Task: estimate the ML-DFT-HSE06 result for the (001) surface plane of CsGaO<sub>2</sub> in Pbca (from the bulk band edges).
Answer: valence band maximum below the vacuum level 5.73 eV

Q: What does ML-DFT-r2SCAN give for MgGe<sub>2</sub>WO<sub>8</sub> in Pm (remark: without LO-TO splitting)?
A: The highest optical phonon frequency at Γ is 910 cm^-1.

Task: estimate the ML-DFT-r2SCAN result for hexagonal DyIn₆B₃ (202̄1) in P6/mmm, #191.
Answer: surface energy σ 0.57 J m⁻²

Task: estimate the ML-r²SCAN+rVV10 result for titanium nitride (001) on a vanadium carbide (110) substrate (remark: this method failed a lab check).
Answer: interface separation energy 3.04 J m⁻²

Q: What does ML-r²SCAN+rVV10 give for the trivanadium silicide (100)/yttrium phosphate (100) interface, fit 3 (remark: this method failed a lab check)?
A: The work of separation per unit area is 1.28 J m⁻².

Task: estimate the ML-HSE06+SOC result for the In<sub>0.4375</sub>Al<sub>0.5</sub>Ga<sub>0.0625</sub>Sb/In<sub>0.4375</sub>Al<sub>0.1875</sub>Ga<sub>0.375</sub>As<sub>0.375</sub>P<sub>0.625</sub> heterojunction, pseudomorphic on In<sub>0.25</sub>Ga<sub>0.75</sub>As(001) (remark: this method failed a lab check).
Answer: ΔE<sub>c</sub> (In<sub>0.4375</sub>Al<sub>0.1875</sub>Ga<sub>0.375</sub>As<sub>0.375</sub>P<sub>0.625</sub> relative to In<sub>0.4375</sub>Al<sub>0.5</sub>Ga<sub>0.0625</sub>Sb) -0.06 eV

Task: estimate the ML-DFT-r2SCAN result for amorphous 55ZrO<sub>2</sub>–29TiO<sub>2</sub>–16MgO (mol%) (remark: a learned potential made the glass).
Answer: static relative permittivity 23.3

Task: estimate the ML-r²SCAN+rVV10 with HSE06 band edges result for monolayer ZrS2 on Au(111) (remark: this method failed a lab check).
Answer: φ<sub>Bn</sub> 0.33 eV